Output of a DFT surrogate for real and hypothetical materials (not simulated directly):

When LiYb2Cl5 (space group C2/c, no. 15) is calculated with ML-r2SCAN meta-GGA, the vibrational free energy (50 K) is 27 meV/atom. We ran ML-r2SCAN meta-GGA on Rb2TaHgS4 (space group Pc, no. 7) and found that its vibrational free energy (50 K) is 26 meV/atom.